Cu₂Lu₂O₅ (P1̄, No. 2) by ML-r2SCAN -> mean phonon frequency 308 cm-1
Mo₅Mn₂Nb (R3̄, No. 148) by ML-r2SCAN -> net moment 0.002 μB per atom